Properties predicted by machine learning (not simulated directly):

## Sc2GeO4(CO3) in P-1, (010) surface plane, from the bulk band edges
ML-HSE06 results
IP: 8.66 eV